- SnNiZr [No. 216], Sb<sub>Sn</sub>, in the growth regime where the defect forms most readily: ML-r2SCAN with HSE06 band edges (remark: further charges may be stable) defect formation enthalpy with the Fermi energy at midgap -0.56 eV
- HfNaRbS<sub>3</sub> [No. 15], Tb<sub>Na</sub>, in the growth regime where the defect forms most readily: ML-r2SCAN with HSE06 band edges (remark: further charges may be stable) defect formation enthalpy with the Fermi energy at midgap -0.84 eV
- NbGdO<sub>4</sub> [No. 141], Gd<sub>i</sub>, in the growth regime where the defect forms most readily: ML-r2SCAN with HSE06 band edges (remark: further charges may be stable) defect formation enthalpy with the Fermi energy at midgap 1.15 eV
- CoZrLa<sub>3</sub>Na<sub>2</sub>S<sub>12</sub> [No. 173], V<sub>Zr</sub>, in the growth regime where the defect forms most readily: ML-r2SCAN with HSE06 band edges (remark: further charges may be stable) defect formation enthalpy with the Fermi energy at midgap 1.71 eV
- Sr<sub>2</sub>PF [No. 227], V<sub>F</sub>, in the growth regime where the defect forms most readily: ML-r2SCAN with HSE06 band edges (remark: further charges may be stable) defect formation enthalpy with the Fermi energy at midgap 0.17 eV
- PdAlF7 [P21/c], Cd on Al's site, in the growth that favours it most: ML-r2SCAN with HSE06 band edges (remark: further charges may be stable) defect formation enthalpy with the Fermi energy at midgap 1.97 eV
- GeAs<sub>2</sub> [No. 55], S<sub>As</sub>, in the growth regime where the defect forms most readily: ML-r2SCAN+rVV10 with HSE06 band edges (remark: further charges may be stable) defect formation enthalpy with the Fermi energy at midgap 0.89 eV
- ZnCd<sub>2</sub>Se<sub>2</sub>S [No. 36], N<sub>Se</sub>, in the growth regime where the defect forms most readily: ML-r2SCAN+rVV10 with HSE06 band edges (remark: further charges may be stable) defect formation enthalpy with the Fermi energy at midgap 2.71 eV
- InMg<sub>3</sub>AgO<sub>5</sub> [No. 1], Ag<sub>Mg</sub>, in the growth regime where the defect forms most readily: ML-r2SCAN with HSE06 band edges (remark: further charges may be stable) defect formation enthalpy with the Fermi energy at midgap 1.03 eV
- Zn<sub>4</sub>Cs<sub>8</sub>Te<sub>7</sub>Se [No. 1], V<sub>Te</sub>, in the growth regime where the defect forms most readily: ML-r2SCAN+rVV10 with HSE06 band edges (remark: further charges may be stable) defect formation enthalpy with the Fermi energy at midgap 1.55 eV
- Ni6GeO8 [Fm-3m], interstitial Ni, in the growth that favours it most: ML-r2SCAN with HSE06 band edges (remark: further charges may be stable) defect formation enthalpy with the Fermi energy at midgap 1.95 eV
- Mg3Sb2 [P-3m1], Sn on Sb's site, in the growth that favours it most: ML-r2SCAN+rVV10 with HSE06 band edges (remark: further charges may be stable) defect formation enthalpy with the Fermi energy at midgap 0.47 eV
- WS<sub>2</sub> [No. 160], Re<sub>W</sub>, in the growth regime where the defect forms most readily: ML-r2SCAN+rVV10 with HSE06 band edges (remark: further charges may be stable) defect formation enthalpy with the Fermi energy at midgap 0.78 eV
- CaBa<sub>3</sub>Si<sub>2</sub> [No. 72], Li<sub>Ca</sub>, in the growth regime where the defect forms most readily: ML-r2SCAN with HSE06 band edges (remark: further charges may be stable) defect formation enthalpy with the Fermi energy at midgap 0.48 eV
- Cs4GdAgP3Au2 [P2], Ga on P's site, in the growth that favours it most: ML-r2SCAN with HSE06 band edges (remark: further charges may be stable) defect formation enthalpy with the Fermi energy at midgap 1.34 eV
- Sr<sub>6</sub>ScAlB<sub>6</sub>O<sub>18</sub> [No. 148], Ge<sub>B</sub>, in the growth regime where the defect forms most readily: ML-r2SCAN with HSE06 band edges (remark: further charges may be stable) defect formation enthalpy with the Fermi energy at midgap 1.66 eV